Machine-learning estimates, not calculations

I4/mmm NbGa3(001)/Fm-3m HoS(100) was studied in surrogate r²SCAN+rVV10, where its W_sep equals 2.18 J/m². Within surrogate r²SCAN+rVV10, Fm-3m TaN(100)/Pm-3m Ti3InN(100) is found to have a W_sep of 3.29 J/m². Within surrogate r²SCAN+rVV10, Pm-3m TiRe(100)/P42/mnm RuO2(101) is found to have a W_sep of 4.42 J/m². Within surrogate r²SCAN+rVV10, Im-3m V(110) on Pn-3m Cu2O(110) (remark: this method failed a lab check: work of separation) is found to have a W_sep of 3.98 J/m². Within surrogate r²SCAN+rVV10, Fm-3m DyH2(110)/Fddd Sc2S3(001) (remark: this method failed a lab check: work of separation) is found to have a W_sep of 1.39 J/m². Within surrogate r²SCAN+rVV10, Fd-3m C(111)/F-43m SiC(110) is found to have a W_sep of 5.83 J/m². Within surrogate r²SCAN+rVV10, Cmcm HfSi2(010)/Pm-3m Po(100) is found to have a W_sep of 1.82 J/m². Within surrogate r²SCAN+rVV10, Pm-3m CsAu(110) on Pnma GdAlO3(001) is found to have a W_sep of 0.35 J/m². Pnma Ni3B(010)/Fm-3m Pt(110) was studied in surrogate r²SCAN+rVV10, where its W_sep equals 4.45 J/m². the Pd(111)/AlPO4(10−12) (berlinite structure) interface was studied in surrogate r²SCAN+rVV10 (remark: this method failed a lab check: a work of adhesion's change between two substrates), where its W_sep equals 0.65 J/m². Within surrogate r²SCAN+rVV10, Fm-3m Co2FeAl(110)/Pn-3m Ag2O(110) (remark: this method failed a lab check: work of separation) is found to have a W_sep of 2.67 J/m². Within surrogate r²SCAN+rVV10, Cmcm ScSi(010)/Cmcm NbB(001) is found to have a W_sep of 2.61 J/m². Within surrogate r²SCAN+rVV10, P63/mmc Co(10-10)/Pnma GdAlO3(001) (remark: this method failed a lab check: work of separation) is found to have a W_sep of 1.74 J/m². Within surrogate r²SCAN+rVV10, R-3m Pt2Te3(0001)/Fm-3m MgO(100) (remark: this method failed a lab check: work of separation) is found to have a W_sep of 0.34 J/m². Within surrogate r²SCAN+rVV10, Pnma MoGe2(001)/Pm-3m NbO(100) is found to have a W_sep of 3.71 J/m². Within surrogate r²SCAN+rVV10, Pnma GdScO3(001)/Cmc21 HfGeTe4(010) is found to have a W_sep of 0.3 J/m². Within surrogate r²SCAN+rVV10, Fm-3m InTe(100)/I4/mmm Ca4Bi2O(001) (remark: this method failed a lab check: work of separation) is found to have a W_sep of 0.48 J/m². Pm-3m YPt3(110)/R-3m Ba3Nb2O8(01-12) was studied in surrogate r²SCAN+rVV10 (remark: this method failed a lab check: work of separation), where its W_sep equals 1.48 J/m². Within surrogate r²SCAN+rVV10, the TiAl(101)/Mg-terminated KMgF3(001) (cubic perovskite structure) interface (remark: this method failed a lab check: a work of adhesion's change between two substrates) is found to have a W_sep of 0.72 J/m². P63/mcm Hf5Si3(10-11)/P21/c PrCuS2(001) was studied in surrogate r²SCAN+rVV10 (remark: this method failed a lab check: work of separation), where its W_sep equals 2.24 J/m². I-42d SiO2(001) on R-3m BaGeF6(01-12) was studied in surrogate r²SCAN+rVV10, where its W_sep equals 1.94 J/m². Within surrogate r²SCAN+rVV10, R-3m CuInO2(01-12)/P42/mnm ZnF2(110) is found to have a W_sep of 0.72 J/m². Within surrogate r²SCAN+rVV10, P42/mnm MoO2(001) on P2/c InNbO4(110) (remark: this method failed a lab check: work of separation) is found to have a W_sep of 1.67 J/m². Within surrogate r²SCAN+rVV10, R-3c Ni3C(01-12)/Fddd Ag2SO4(001) (remark: this method failed a lab check: work of separation) is found to have a W_sep of 1.72 J/m².